Inset: Ba(LiO)2; ML-estimated elastic stiffness c_33 = 160 GPa.